Predictions of a model fitted to DFT for real and hypothetical materials (not simulated directly):

When Al_Tc in SrLa12Sn2TcO24 (space group P-1) is calculated with an ML model of the study of a defect (r²SCAN, against HSE06's band edges) (remark: further charges may be stable), the energy of formation of the defect with the Fermi energy at the gap centre, in the growth limit that favours it is 0.86 eV.
We ran ML-r²SCAN+rVV10 on RbK2Bi (space group Fm-3m) and found that its effective mass of holes is 1.43 m₀.
When Ba0.5Sr0.5Sn0.25Ge0.75O3/SrSnxTi1−xO3 (x = 0.25) (substrate: K0.5Ag0.5NbO3(001)) is calculated with an ML model of a dielectric-dependent hybrid with spin–orbit coupling (remark: this method failed a lab check), the ΔE_c (SrSn0.25Ti0.75O3 relative to Ba0.5Sr0.5Sn0.25Ge0.75O3) is 1.65 eV.
When Cl on O's site in AlO2 (space group C2/c) is calculated with ML-HSE06 (remark: further charges may be stable), the (0/-1) charge transition level above the VBM is 3.36 eV.
We ran ML-r²SCAN+rVV10 on Fr2TiS3 (space group Cmcm) and found that its effective mass of holes is 0.88 m₀.
We ran ML-r²SCAN+rVV10 on P4/mmm TiAl(101) on P63/mmc Be(0001) (remark: this method failed a lab check) and found that its work of separation (WoS) is 3.54 J/m^2.
When TlAl2S3 (space group P-6) is calculated with ML-r²SCAN, the bulk elastic modulus is 25.5 GPa.
We ran ML-r²SCAN on a (10-14) slab of Co6SbO12 (space group R-3) and found that its work function is 6.33 eV.
We ran ML-r²SCAN+rVV10 on a CaO(100)/SrMg2As2(0001) stack (remark: this method failed a lab check) and found that its work of separation (WoS) is 0.84 J/m^2.
When monolayer ZrS2 on Ag(110) is calculated with ML-r²SCAN+rVV10, the ideal work of separation (unrelaxed) is 0.92 J/m^2.
We ran ML-r²SCAN+rVV10 with HSE06 band edges on P63/mmc GaSe(0001) on R-3 La4Ti3O12(10-14) and found that its ΔE_v (GaSe relative to La4Ti3O12) is 0.87 eV.
When a (0001) slab of Cu3AsO4 (space group P-3m1) (from the bulk band edges) is calculated with ML-HSE06, the ionization energy is 5.69 eV.
We ran ML-r²SCAN+rVV10 on N2SeS2O2 (space group C2/c) and found that its bulk elastic modulus is 12.7 GPa.
We ran ML-r²SCAN+rVV10 on a (001) slab of CoOF (space group Pmmn) and found that its ionization energy is 7.80 eV.
When RbPrF4 (space group P63/mmc) is calculated with ML-r²SCAN, the effective mass of holes is 9.0 m₀.
We ran an ML model of a learned potential on amorphous Bi0.21Te0.15Se0.64 and found that its mass density is 5.08 g cm⁻³.
We ran ML-r²SCAN with HSE06's shift on amorphous Sc80Ge13Ni7 oxide (remark: a learned potential made the glass; this method failed a lab check) and found that its predicted E_g (Tauc) is 5.12 eV.
We ran ML-HSE06 with spin–orbit coupling on Hg0.5Cd0.5S/In0.0625Al0.9375As0.0625P0.9375 on GaAs0.6875P0.3125(001) (remark: this method failed a lab check) and found that its ΔE_v (Hg0.5Cd0.5S relative to In0.0625Al0.9375As0.0625P0.9375) is -0.05 eV.
We ran ML-r²SCAN on Li4Ag6Sn4S13 (space group C2/m) and found that its bulk elastic modulus is 55 GPa.
We ran ML-r²SCAN on the (210) surface of CuMg (space group Pm-3m) and found that its work function is 3.85 eV.
When La4PaTe6I5O5 (space group C2/m) is calculated with ML-r²SCAN+rVV10, the effective mass of holes is 1.02 m₀.
When AsS2 (space group C2/m) is calculated with ML-DD-RSH-CAM with spin-orbit coupling, the predicted electronic band gap is 1.53 eV.
We ran ML-r²SCAN on neutral V_Ru in RuRhSn (space group F-43m) (Ru-rich) and found that its formation energy E_f is 0.00 eV.
When the rock salt-type NaCl(001)/Na(110) interface is calculated with ML-r²SCAN+rVV10 (remark: this method failed a lab check), the interfacial cleavage energy is 0.19 J/m^2.
When Ba6As2IrO13 (space group P-42c) is calculated with ML-r²SCAN+rVV10, the static dielectric constant is 17.8.
When F-43m GaSb(110) on Pnma CaV2O6(001) is calculated with ML-r²SCAN+rVV10 with HSE06 band edges, the ΔE_v (GaSb relative to CaV2O6) is 3.60 eV.
We ran ML-HSE06 on Zr_Bi in Sr2BiInS5 (space group Cmc2_1) (remark: further charges may be stable) and found that its (+1/0) charge transition level above the VBM is 1.98 eV.
We ran ML-r²SCAN on the interface between LaIr2 and SiGe(001) and found that its interfacial energy σ is -0.12 J/m^2.
When amorphous As72Ti23Sr5 oxynitride with 6% N is calculated with an ML model of a learned potential, the mass density is 3.86 g cm⁻³.
When neutral V_N in Ni3N (space group R-3c) (N-rich) is calculated with ML-r²SCAN, the formation energy E_f is 0.52 eV.
We ran ML-r²SCAN+rVV10 with HSE06 band edges on a film of LaCuO2(11-20) on LaOF(100), coincidence cell 2 and found that its ΔE_v (LaCuO2 relative to LaOF) is 1.38 eV.
When amorphous Ti0.42Ta0.36Zr0.22O2.18 is calculated with ML-r²SCAN with HSE06's shift (remark: a learned potential made the glass; this method failed a lab check), the predicted E_g (Tauc) is 4.28 eV.